# Learned estimates of DFT results for real and hypothetical materials (not calculations)

[ML-HSE06 + spin-orbit coupling] In0.6875Al0.0625Ga0.25P/In0.1875Al0.5Ga0.3125As0.375P0.625, coherently strained to (001)-oriented GaAs (remark: this method failed a lab check): electron barrier from the first layer into the second = 0.13 eV
[ML-r2SCAN+U and HSE06] GdMnO4 (I4122, #98): electronic permittivity = 4.30
[ML-r2SCAN+rVV10] (100) Ge2Sn3Se3 surface (Pm-3m, #221): surface energy = 0.33 J/m2
[ML-PBE0] TiO(SeO3) (P213): static dielectric constant = 20.4
[ML-r2SCAN meta-GGA] Ca2Zn2Al (C2/m, #12): predicted band gap = 0.00 eV
[ML-r2SCAN meta-GGA] a-HfSiO4 with a zirconium monosilicide overlayer (remark: a learned potential made the glass; this method failed a lab check): effective work function = 3.93 eV
[ML-r2SCAN with HSE06 band edges] tin diselenide (I41/acd, #142), selenium self-interstitial, growth conditions most conducive to defect formation (remark: further charges may be stable): formation energy with Fermi level in mid gap = 0.79 eV
[ML-HSE06 hybrid DFT] calcium fluoroberyllate (Pnma, #62): electronic permittivity = 2.02